Neural-network predictions for possibly hypothetical materials (not simulated directly).

Calculations on Cu3Ge2Pd9Pt4 [Pm] with ML-r2SCAN yield a sunlight absorbed by an opaque piece of 33 %. With ML-r²SCAN+rVV10, we obtain for La5InSe4 [I4/m] a sunlight absorbed by an opaque piece of 55 %. With ML-r2SCAN, we obtain for YRh2Pt [P4/mmm] a sunlight absorbed by an opaque piece of 34 %. With ML-r2SCAN, we obtain for Mg4Ni2PS [P-6m2] a sunlight absorbed by an opaque piece of 55 %. With ML-r2SCAN, we obtain for ScNiPtGa [P-3m1] a sunlight absorbed by an opaque piece of 40 %. Calculations on Ba2AgGa3In4 [P-4m2] with ML-r2SCAN yield a sunlight absorbed by an opaque piece of 39 %. Calculations on Co2TiP [P4/mmm] with ML-r2SCAN yield a sunlight absorbed by an opaque piece of 45 %. Calculations on La2VN3 [C2/c] with ML-r2SCAN yield a sunlight absorbed by an opaque piece of 65 %.